Values estimated by a neural network for known or invented materials (not first-principles results):

When AlIrPd4Rh2 in R3m is calculated with ML-PBEsol, the bulk resistivity at room temperature is 22.4 μΩ·cm.

We ran ML-r²SCAN on Ca$_{12}$Fe$_{20}$Ga$_{17}$Ta$_{7}$ in Pmm2 and found that its bulk resistivity at room temperature is 126 μΩ·cm.

When Au$_{2}$Sb$_{2}$Sr in P2$_{1}$/m is calculated with ML-PBEsol, the bulk resistivity at room temperature is 40.3 μΩ·cm.

We ran ML-r²SCAN on Hf$_{2}$In$_{2}$Te$_{23}$ in C2/m and found that its bulk resistivity at room temperature is 151 μΩ·cm.

We ran ML-r²SCAN on PrP3 in Fm-3m and found that its bulk resistivity at room temperature is 43.8 μΩ·cm.

We ran ML-PBEsol on Hf10SiGe3C6 in R-3m and found that its bulk resistivity at room temperature is 22.6 μΩ·cm.

When Ac2C2N in C2/m is calculated with ML-r²SCAN, the bulk resistivity at room temperature is 42.5 μΩ·cm.

We ran ML-r²SCAN on Y3PdZn3P2 in P-62m and found that its bulk resistivity at room temperature is 67 μΩ·cm.

We ran ML-PBEsol on Al$_{2}$Fe$_{3}$Ga in P4/mmm and found that its bulk resistivity at room temperature is 33.3 μΩ·cm.

We ran ML-r²SCAN on Ca6BeGa6Ni3Rh in R-3m and found that its bulk resistivity at room temperature is 39.5 μΩ·cm.

When Ti3SnC in Cmcm is calculated with ML-r²SCAN, the bulk resistivity at room temperature is 30.0 μΩ·cm.

We ran ML-r²SCAN on Mg4Ta3NbN8 in R-3m and found that its bulk resistivity at room temperature is 53 μΩ·cm.